Surrogate-model predictions

1. cubic BN, nearest-neighbor pair of interstitial C and a Fe_B substitution: ML-predicted HSE06 (remark: shallow levels aren't counted) transition level above valence band (-1/-2) 4.94 eV
2. cubic Sc2O3 (space group Ia-3), vacancy of O next to interstitial Li: ML-HSE06 (remark: shallow levels aren't counted) thermodynamic charge transition level (0/-1) from the valence band 5.57 eV
3. α-Al2O3, nearest-neighbour configuration of W on the Al sublattice and C occupying one Al site: estimated HSE06 (remark: shallow levels aren't counted) thermodynamic -2/-3 level above the valence band 6.32 eV
4. baddeleyite (ZrO2), Si on the Zr sublattice adjacent to B at a site normally held by Zr: ML-HSE06 (remark: shallow levels aren't counted) ε(+2/+1) referenced to the valence band edge 0.58 eV
5. alpha-quartz SiO2, C_O-Li_i complex: ML-HSE06 (remark: shallow levels aren't counted) +1/0 level relative to the VBM 3.28 eV
6. Hf0.5Zr0.5O2 in hafnia's polar orthorhombic form, with Hf and Zr in alternate (001) planes, C on Hf's site next to Fe on Zr's site: ML-estimated HSE06 (remark: shallow levels aren't counted) ε(+1/0) − E_V 1.02 eV
7. C (space group Fd-3m), Be on C's site next to Hf on C's site: ML-estimated HSE06 (remark: shallow levels aren't counted) 0/-1 level relative to the VBM 3.84 eV
8. rutile GeO2, single C atom replacing Ge in the first coordination shell of the Cl-on-O substitution: surrogate HSE06 (remark: shallow levels aren't counted) transition level above valence band (+1/0) 3.66 eV